Neural-network predictions for real and hypothetical materials (not first-principles results).

Sc3SrN (100) (Pm-3m, No. 221) was studied in ML-RPBE, where its RPBE adsorption energy of H equals -0.80 eV.
Within ML-DFT (r2SCAN), Ac2YCo4PdAu (100) (P2/m, No. 10) is found to have a CH3 adsorption energy (r2SCAN) of 0.19 eV.
Ag2CdGeSe2Te2 (100) (P2_1, No. 4) was studied in an ML model of the study of adsorption in HSE06+D4 (starting from r2SCAN+rVV10's structures), where its energy change on oxygen adsorption using the HSE06 hybrid functional with Grimme's D4 dispersion equals 1.86 eV.
BaCoTe3 (100) (P2_1/c, No. 14) was studied in an ML model of the study of adsorption in HSE06+D4 (starting from r2SCAN's structures), where its energy of adsorption of CO from the D4-corrected HSE06 hybrid functional equals -0.71 eV.